ML-r²SCAN shifted to the HSE06 gap predicts that orthorhombic MgZnGeO<sub>4</sub> in #74 has a long-wavelength refractive index of 1.84.
ML-r²SCAN+rVV10, against HSE06's band edges predicts that Ni on Al's site in AlSeI in Pnma has a distance of the deepest charge transition level from the closer band edge of 1.11 eV.
ML-r2SCAN gives orthorhombic SrMgZrGePd<sub>4</sub>Au in #65 an intensity reflection coefficient at 450 nm of 47.3 %.
ML-r2SCAN predicts that La2Ir in Immm has an interband ε<sub>2</sub> at 2 eV of 12.5.
ML-r2SCAN predicts that hexagonal intermetallic W<sub>2</sub>Co<sub>3</sub>Zr in #194 has a Young's modulus of 255 GPa.
ML-HSE06 + spin-orbit coupling gives MgS0.3125Te0.6875/InAs0.9375Sb0.0625 on Zn0.3125Mg0.6875Te(110) an estimated E<sub>g</sub>(MgS<sub>0.3125</sub>Te<sub>0.6875</sub>) of 2.45 eV.
ML-r²SCAN+U gives monoclinic Sr<sub>2</sub>Mn(AsO<sub>4</sub>)<sub>2</sub> in #14 an electron effective mass m<sub>n</sub>* (density of states) of 0.42 m0.
ML-r²SCAN+U shifted to the HSE06 gap predicts that tetragonal beryllium manganese fluoride BeMn<sub>2</sub>F<sub>6</sub> in #136 has an absorption coefficient at 589 nm from direct transitions of 0.0 per μm.
ML-r²SCAN + spin-orbit coupling gives triclinic potassium gallium molybdenum oxide KGaMo<sub>2</sub>O<sub>8</sub> in #2 a hole-band spin splitting of 0.00 meV.
ML-r2SCAN gives cubic Hf<sub>4</sub>Sc<sub>3</sub>CdCu<sub>4</sub>Ir<sub>4</sub> in #216 an intensity reflection coefficient at 550 nm of 39.6 %.
ML-r2SCAN gives tetragonal Lu<sub>2</sub>Ge<sub>2</sub>O<sub>7</sub> a vibrational Helmholtz energy A<sub>vib</sub> at 298 K of 42 meV atom⁻¹.
ML-r2SCAN gives PdNiCuMg in F-43m an interband ε<sub>2</sub> at 0.5 eV of 32.3.
ML-r2SCAN gives cubic neptunium boride NpB<sub>6</sub> in #221 a charge-current spin polarization P<sub>j</sub> of -12 %.
ML-HSE06 gives cubic hafnium zinc chloride HfZnCl<sub>6</sub> in #225 a birefringence magnitude of 0.006.
ML-r2SCAN gives K4Ga3Ge3O12Cl in P-43n a vibrational Helmholtz energy A<sub>vib</sub> at 200 K of 47.1 meV atom⁻¹.
ML-r2SCAN predicts that tetragonal intermetallic Ti<sub>3</sub>Au<sub>2</sub> in #123 has an intensity reflection coefficient at 450 nm of 48.7 %.